formula, symmetry, case, functional, remark, result
"β-(Al₀.₆₂₅Ga₀.₃₇₅)₂O₃–β-Al₀.₅In₀.₂₅Ga₁.₂₅O₃ heterointerface, strained to β-Al₀.₂₅Ga₁.₇₅O₃ (010)", -, -, an ML model of a dielectric-dependent hybrid with spin–orbit coupling, this method failed a lab check, electron barrier from the first layer into the second -1.10 eV
cubic O₆SmY₃, #206, (111) slab, ML-r2SCAN meta-GGA, 4f levels left out, ionization energy 5.61 eV
amorphous Ta₁₆.₇Si₁₂.₃Y₁.₉O₆₉.₁, -, -, ML-r2SCAN meta-GGA, a learned potential made the glass, formation energy -2.98 eV/atom
monolayer ZrS2 on Hf(10-10), -, -, ML-r²SCAN+rVV10, -, unrelaxed work of separation 3.34 J/m²